Surrogate-model predictions

| Crystal | Theory | Remark | Result |
|---|---|---|---|
| Ir₃Si₄ (100)/Zr₃GeO₈ (101) interface | ML-predicted r2SCAN+rVV10 | this method failed a lab check: work of separation | work of interfacial separation 2.26 J/m^2 |
| Pt (111)–Ru-ended RuSi (111) interface | ML-predicted r2SCAN+rVV10 | this method has passed no lab check, and failed one on pairs that react | work of separation (WoS) 3.78 J/m^2 |
| F-43m GaSb(110) on Pnma PbBr2(100) | ML-predicted r2SCAN+rVV10 | - | work of interfacial separation 0.31 J/m^2 |
| Ru₅Si₃ (110)/LaCuO₃ (112̄0) interface | ML-predicted r2SCAN+rVV10 | - | work of interfacial separation 3.12 J/m^2 |
| YMg (110)/Ta₂C (011̄1) interface | ML-predicted r2SCAN+rVV10 | - | work of interfacial separation 2.66 J/m^2 |
| Pm-3m Ni3Si(110) on I4/mmm In(001) | ML-predicted r2SCAN+rVV10 | - | work of interfacial separation 3.13 J/m^2 |
| Imma BaAg2(011) on P6/mmm ZrB2(11-20) | ML-predicted r2SCAN+rVV10 | - | work of interfacial separation 1.84 J/m^2 |
| MgGeN₂ (010)/SnO (001) interface | ML-predicted r2SCAN+rVV10 | - | work of interfacial separation 0.63 J/m^2 |
| TbTe (100)/TiN (100) interface | ML-predicted r2SCAN+rVV10 | - | work of interfacial separation 0.91 J/m^2 |
| Im-3m Mo(100) on F-43m ScPdSb(100) | ML-predicted r2SCAN+rVV10 | this method failed a lab check: work of separation | work of interfacial separation 3.61 J/m^2 |
| I4/mmm Y2BiO2(103) on P63/mmc MoTe2(0001) | ML-predicted r2SCAN+rVV10 | this method failed a lab check: work of separation | work of interfacial separation 0.49 J/m^2 |
| Immm V3B4(001) on P42/mnm MgF2(100) | ML-predicted r2SCAN+rVV10 | this method failed a lab check: work of separation | work of interfacial separation 1.06 J/m^2 |
| Ce (001)–WO₃ (1̄01) interface | ML-predicted r2SCAN+rVV10 | this method failed a lab check: a work of adhesion's change between two substrates | work of separation (WoS) 2.13 J/m^2 |
| NdRhO₃ (100)/DyNiSb (110) interface | ML-predicted r2SCAN+rVV10 | - | work of interfacial separation 2.78 J/m^2 |
| CuAu (001)/NiSi (001) interface | ML-predicted r2SCAN+rVV10 | - | work of interfacial separation 3.66 J/m^2 |
| Pm-3m SrMg(110) on P4/nmm ThOTe(001) | ML-predicted r2SCAN+rVV10 | this method failed a lab check: work of separation | work of interfacial separation 0.86 J/m^2 |
| Nb₃Sn (110)/LaPt₂ (110) interface | ML-predicted r2SCAN+rVV10 | - | work of interfacial separation 4.65 J/m^2 |
| V₂B₃ (010)/Mo₃B₂ (201) interface | ML-predicted r2SCAN+rVV10 | - | work of interfacial separation 4.73 J/m^2 |
| LaGaO₃ (001)/cubic GaN (110) interface | ML-predicted r2SCAN+rVV10 | - | work of interfacial separation 2.49 J/m^2 |
| YB₁₂ (111)/MgAl₂Se₄ (0001) interface | ML-predicted r2SCAN+rVV10 | this method failed a lab check: work of separation | work of interfacial separation 0.26 J/m^2 |
| TiTc (110)/Sb₂S₃ (101) interface | ML-predicted r2SCAN+rVV10 | this method failed a lab check: work of separation | work of interfacial separation 2.8 J/m^2 |
| SrGa₄O₇ (001)/SnO₂ (100) interface | ML-predicted r2SCAN+rVV10 | - | work of interfacial separation 1.66 J/m^2 |
| I4/mcm CuAl2(101) on Cmcm TaB(010) | ML-predicted r2SCAN+rVV10 | - | work of interfacial separation 4.11 J/m^2 |
| Ni₃P (110)/cubic C (110) interface | ML-predicted r2SCAN+rVV10 | this method failed a lab check: work of separation | work of interfacial separation 3.17 J/m^2 |
| Cr₂AlC (0001)/FeNi (101) interface | ML-predicted r2SCAN+rVV10 | - | work of interfacial separation 5.33 J/m^2 |
| CuSe₂ (101)/YCuS₂ (100) interface | ML-predicted r2SCAN+rVV10 | this method failed a lab check: work of separation | work of interfacial separation 0.39 J/m^2 |
| AgYTe₂ (100)/LiC (011) interface | ML-predicted r2SCAN+rVV10 | - | work of interfacial separation 0.25 J/m^2 |
| P63/mmc Ti(10-11) on Pm-3m TbZn(100) | ML-predicted r2SCAN+rVV10 | - | work of interfacial separation 3.3 J/m^2 |
| Cr₃C (011)/YFeO₃ (100) interface | ML-predicted r2SCAN+rVV10 | this method failed a lab check: work of separation | work of interfacial separation 3.33 J/m^2 |
| Fm-3m Rh(110) on R-3m Ba3P2O8(0001) | ML-predicted r2SCAN+rVV10 | this method failed a lab check: work of separation | work of interfacial separation 0.79 J/m^2 |
| Fm-3m Cu(110) on P-1 Nb2Se9(001) | ML-predicted r2SCAN+rVV10 | this method failed a lab check: work of separation | work of interfacial separation 1.36 J/m^2 |
| Ni₂Si (001)/HfSe₃ (101̄) interface | ML-predicted r2SCAN+rVV10 | this method failed a lab check: work of separation | work of interfacial separation 1.81 J/m^2 |